Surrogate-model predictions

4H-SiC, Ni_i interstitial beside an I atom occupying a Si site by estimated HSE06 -> binding energy, neutral complex from neutral partners 0.93 eV